* Immm Rb2PtS2(011) on R-3m TlErS2(0001): ML-r2SCAN+rVV10 with HSE06 band edges (remark: 4f levels left out) barrier height for holes going from Rb2PtS2 to TlErS2 -0.08 eV